A fitted model's guesses for materials that may not exist (not calculations).

When As19Sb7Te22Se52 glass (at.%) is calculated with ML-HSE (remark: a learned potential made the glass), the estimated bandgap energy with band tails omitted is 1.71 eV.
When Si8As20Sb16Te56 glass (at.%) is calculated with ML-r2SCAN+D3 (remark: a learned potential made the glass), the estimated bandgap energy with band tails omitted is 1.06 eV.